## a-Hf-Zn-O (cation ratio Hf:Zn = 96:4)
ML-r2SCAN with HSE06's shift results
remark: a learned potential made the glass; this method failed a lab check
estimated Tauc gap: 5.4 eV